| Crystal | Theory | Specific interface energy γi [J m⁻²] |
|---|---|---|
| PdAs2/c-BN(110) interface | ML-r²SCAN | 3.9 |